{"formula": "tetragonal Cd1 F4 Li4 O1", "sg": "P4_2/m", "xc": "ML-DFT-r2SCAN", "total magnetic moment per atom [μ_B/atom]": 0.000}
{"formula": "Li4VCu2AgO7", "sg": "Immm", "xc": "ML-r2SCAN+U", "polaronic binding energy of a hole [meV]": 185}
{"formula": "MnTiF6", "sg": "Fm-3m", "xc": "ML-r2SCAN+U", "FM stabilisation energy against the most favourable competing order [meV per magnetic atom]": -3}
{"formula": "trigonal K2 O8 Sb2 Zr1", "sg": "P-3", "xc": "ML-DFT-r2SCAN", "me* (DOS) [m0]": 0.62}
{"formula": "SrTiPt2Ga2", "sg": "P-3m1", "xc": "ML-DFT-r2SCAN", "bulk/shear modulus ratio": 2.78}
{"formula": "monoclinic Cs2 N2 Pr6 Te7", "sg": "C2/m", "xc": "ML-r2SCAN+rVV10 shifted to the HSE06 gap", "birefringence Δn at 589 nm": 0.29}
{"formula": "tetragonal As2 Ca1 Rh1 Ru1", "sg": "I-4m2", "xc": "ML-DFT-r2SCAN", "spectral width of the indefinite-permittivity range [eV]": 0.000}
{"formula": "monoclinic Nb19 Ni6 Pt14 Ti4", "sg": "C2/m", "xc": "ML-DFT-r2SCAN", "percentage of solar radiation absorbed by an opaque slab [%]": 35.4}
{"formula": "C17H13BF4N2O3", "sg": "P-1", "xc": "ML-r2SCAN+rVV10", "energy separation ΔE to the next valence band [eV]": 0.064}
{"formula": "hexagonal Ca2 Rh5 Sc1 Si2", "sg": "P-62m", "xc": "ML-DFT-r2SCAN", "stiffness matrix element C44 [GPa]": 60.7}
{"formula": "monoclinic Hg1 I4 Rb2", "sg": "P2_1/m", "xc": "ML-r2SCAN+rVV10", "band gap pressure coefficient [meV/GPa]": -161}
{"formula": "tetragonal Co3 Mg2 Sc1", "sg": "P4/mmm", "xc": "ML-DFT-r2SCAN", "ε″ (interband, 1 eV)": 29.1}
{"formula": "rhombohedral At1 Cl1 K2", "sg": "R-3m", "xc": "ML-r2SCAN shifted to the HSE06 gap+SOC", "optical constant n at 589 nm": 1.77}
{"formula": "orthorhombic Cu1 O4 Rh2", "sg": "Pnma", "xc": "ML-r2SCAN+U", "FM stabilisation energy against the most favourable competing order [meV per magnetic atom]": -4}
{"formula": "hexagonal Ac1 Br3", "sg": "P6_3/m", "xc": "ML-r2SCAN+rVV10 shifted to the HSE06 gap", "Abbe number": 32.0}
{"formula": "monoclinic Al3 Ga24 Ho3 Sn2", "sg": "Cm", "xc": "ML-DFT-r2SCAN", "ε″ (interband, 0.75 eV)": 125}